Wherever a method is named below, the value is a machine-learned estimate of what it would give, not a calculation or measurement. Some random noise has been added.

If you need the relaxed film-substrate work of separation for AgMg (110) deposited over 1.4e15 B atoms per square centimetre on ZrO2 (111) (baddeleyite type) (remark: this method failed a lab check: a work of adhesion's change between two substrates), estimated r²SCAN+rVV10 gives 0.9 J m-2.
We consider a tantalum interstitial adjacent to a vanadium interstitial in zinc-blende SiGe (F$\bar{4}$3m, an ordered alloy), for which the estimated HSE06 hybrid DFT E$_{b}$ (neutral defects, isolated defects minus complex) is 0.9 eV.
[estimated HSE06 hybrid DFT] The binding energy (positive if they attract) (between neutral defects) for a Ta substitutional on Cu complexed with an interstitial Mo atom in cuprite (dicopper oxide) is 1.49 eV.
If estimated HSE06 hybrid DFT is used for substitutional sodium complexed with substitutional nitrogen in diamond cubic silicon, the resulting pairing energy (neutral pair from neutral constituents, energy released on pairing) is 3.29 eV.
For the complex binding energy (neutral pair from neutral constituents, isolated defects minus complex) of the W–Ag complex (W_Ge–Ag_Ge) in zincblende SiGe (No. 216, chemically ordered alloy), estimated HSE06 hybrid DFT yields 0.7 eV.
Estimated HSE06 hybrid DFT predicts the binding energy (positive if they attract) (between neutral defects) for a sulfur interstitial neighboring a titanium interstitial in 3C-gallium phosphide to be about 1.7 eV.
Note on 1L-WS2 containing an adsorbed Al atom and one Si atom in place of a host S atom as nearest neighbours: binding energy (separated minus paired, all defects neutral) with estimated HSE06 hybrid DFT is about 2.7 eV.
Note on the In2S2V cluster in diamond-cubic Ge: overall cluster binding energy (all species neutral, positive when more stable than the fully separated parts) with estimated HSE06 hybrid DFT is about 6.4 eV.
Here the binding energy (positive if they attract) (between neutral defects) for the Ti–F complex (TiIn–FAs) in CuAu-I ordered In0.5Ga0.5As (P-4m2, ordered alloy structure) is given by estimated HSE06 hybrid DFT as about 0.8 eV.
